According to ML-DFT-HSE06, Fe1 O6 Rh1 S1 [P2/c] has a predicted band gap of 2.18 eV.
At the ML-DFT-HSE06 level, F5 Gd2 In1 Lu2 O5 [I$\bar{4}$m2] shows a predicted band gap of 4.76 eV.